Machine-learning estimates, not calculations

Compound & Theory & Remark & Work of separation [J/m²] \\
\hline
monoclinic LaTaO$_4$(001)/tetragonal CaHCl(001) interface & surrogate r2SCAN+rVV10 & - & 0.39 \\
rutile-type CoF$_2$(110)/cubic CdTe(110) interface & surrogate r2SCAN+rVV10 & - & 0.68 \\
hexagonal Sr(10-10)/hexagonal NbAu$_2$(10-10) interface & surrogate r2SCAN+rVV10 & - & 2.66 \\
hexagonal PtSb(10-11)/monoclinic NdPO$_4$(010) interface & surrogate r2SCAN+rVV10 & this method failed a lab check: work of separation & 0.48 \\
Pm-3m MgAu(111) on Immm RbO(011) & surrogate r2SCAN+rVV10 & this method failed a lab check: work of separation & 0.45 \\
hexagonal Cr$_2$AlC(0001)/NaCl-type PaAs(100) interface & surrogate r2SCAN+rVV10 & - & 3.63 \\
tetragonal Sn(110)/monoclinic ZrTe$_3$(001) interface & surrogate r2SCAN+rVV10 & - & 0.53 \\
P4/mmm TiAl(110) on Pnnm CuSe2(101) & surrogate r2SCAN+rVV10 & - & 2.84 \\
Cmcm TaB(010) on P63/mmc ZrNi3(10-10) & surrogate r2SCAN+rVV10 & - & 5.38 \\
γ-Ni(111)/trigonal CaO$_2$H$_2$(0001) interface & surrogate r2SCAN+rVV10 & this method failed a lab check: work of separation & 0.44 \\
body-centered cubic Li(110)/tetragonal ScVO$_4$(110) interface & surrogate r2SCAN+rVV10 & this method failed a lab check: work of separation & 1.7 \\
orthorhombic NbB(111)/cubic C(111) interface & surrogate r2SCAN+rVV10 & this method failed a lab check: work of separation & 5.68 \\